Learned estimates of DFT results for possibly hypothetical materials:

We ran ML-DFT-r2SCAN on the (010) surface of Bi4C2O (C2/m) and found that its work function is 3.78 eV.
We ran ML-DFT-r2SCAN on LiCdZnInTe4 (I-4) and found that its shear modulus is 15.0 GPa.